Approximate values from a learned model for real and hypothetical materials

1. VLiSiO₄ (P4₁22, tetragonal): ML-r2SCAN+U bulk modulus B0 180 GPa
2. AlPt₂Mg₂ (Immm, orthorhombic): ML-r2SCAN bulk modulus B0 116 GPa
3. MnRuSi4 (P4/mmm): ML-r2SCAN bulk modulus B0 199 GPa
4. Mg₁₁Ba (I4₁/amd, tetragonal): ML-r2SCAN+rVV10 bulk modulus B0 35 GPa